Estimated by a model fitted to DFT

Q: What does surrogate HSE give for B on Ga's site next to interstitial F in β-Ga2O3 (space group C2/m)?
A: The pair binding energy for B<sub>Ga</sub><sup>•</sup> + F<sub>i</sub><sup>×</sup> ⇌ (B<sub>Ga</sub>–F<sub>i</sub>)<sup>•</sup> (positive if bound) is 0.96 eV.

Q: What does ML-estimated r²SCAN give for C<sub>i</sub> diffusion in zinc-blende cadmium telluride (space group F-43m) (q=+4)?
A: The migration barrier is 1.21 eV.

Task: estimate the ML-HSE result for Sr on In's site next to interstitial vanadium (V, which isn't a vacancy) in bixbyite In2O3 (space group Ia-3).
Answer: pair binding energy for Sr<sub>In</sub>′ + vanadium<sub>i</sub><sup>••</sup> ⇌ (Sr<sub>In</sub>–vanadium<sub>i</sub>)<sup>•</sup> (positive if bound) 1.06 eV

Task: estimate the surrogate HSE result for a pair made of an oxygen interstitial and a nickel interstitial (O<sub>i</sub>–Ni<sub>i</sub>) in o-hafnium oxide (space group Pca2<sub>1</sub>).
Answer: pair binding energy for Fermi level at the host's own trapped hole's level (positive if bound) -1.45 eV

Q: What does ML-predicted HSE give for La on Ga's site next to interstitial N in wurtzite GaN (space group P63mc) (remark: shallow levels aren't counted)?
A: The charge-state transition level (+/0) referenced to the VBM is 1.73 eV.

Q: What does ML-estimated HSE give for a pair made of a sodium interstitial and a substitutional sulfur dopant (Na<sub>i</sub>–S<sub>Si</sub>) in diamond cubic silicon (space group Fd-3m) (remark: shallow levels aren't counted)?
A: The charge-state transition level (2+/+) referenced to the VBM is 0.09 eV.

Task: estimate the estimated HSE result for a pair made of an yttrium-for-zirconium substitution and an indium-for-silicon substitution (Y<sub>Zr</sub>–In<sub>Si</sub>) in zircon-type ZrSiO<sub>4</sub>.
Answer: pair binding energy for In<sub>Si</sub><sup>•</sup> + Y<sub>Zr</sub><sup>×</sup> ⇌ (In<sub>Si</sub>–Y<sub>Zr</sub>)<sup>•</sup> (positive if bound) 0.34 eV

Task: estimate the ML-HSE result for a pair made of a lanthanum-for-hafnium substitution and an indium-for-hafnium substitution (La<sub>Hf</sub>–In<sub>Hf</sub>) in HZO (space group Pc) (ordered alloy phase).
Answer: pair binding energy for neutral defects (positive if bound) 0.93 eV

Q: What does estimated HSE give for a pair made of a manganese-for-aluminum substitution and an arsenic-for-nitrogen substitution (Mn<sub>Al</sub>–As<sub>N</sub>) in wurtzite aluminum nitride?
A: The pair binding energy for n-type limit, E<sub>F</sub> = E<sub>c</sub> (positive if bound) is 0.32 eV.

Task: estimate the estimated HSE result for Mg on Si's site next to Ta on C's site in 4H-SiC (space group P63mc).
Answer: pair binding energy for neutral defects (positive if bound) 4.11 eV

Task: estimate the estimated HSE result for scandium incorporated on the boron sublattice next to zinc incorporated on the boron sublattice in h-BN (remark: shallow levels aren't counted).
Answer: charge-state transition level (+/0) referenced to the VBM 0.72 eV

Q: What does ML-predicted HSE give for Ge<sub>i</sub> diffusion in corundum alumina (space group R-3c) (q=-2)?
A: The migration barrier is 1.63 eV.